# Output of a DFT surrogate for real and hypothetical materials (not simulated directly)

When AlP/Al0.0625Ga0.9375As on Ge(110) is calculated with ML-HSE06+SOC (remark: this method failed a lab check), the conduction band offset ΔE_c (positive if lower in AlP) is 0.23 eV.

We ran ML-HSE06+SOC on In0.75Ga0.25As0.4375P0.5625/GaAs0.5Sb0.5 grown on InP(001) (remark: this method failed a lab check) and found that its conduction band offset ΔE_c (positive if lower in In0.75Ga0.25As0.4375P0.5625) is 0.31 eV.

When a cubic NiSi2(111)/cubic MgSe(100) stack is calculated with ML-r2SCAN+rVV10 with HSE06 band edges (remark: this method failed a lab check), the n-type Schottky barrier is 0.82 eV.

We ran ML-r2SCAN on V15MnSi8O56 in R3, no. 146 and found that its effective mass of holes is 13.8 mₑ.